Estimated by a model fitted to DFT

We ran ML-estimated hybrid DFT (HSE06) on the Nb–F complex (NbHf–FO) in baddeleyite-type HfO2 and found that its Eb (Fermi level at the conduction band minimum, positive = bound) is 0.27 eV.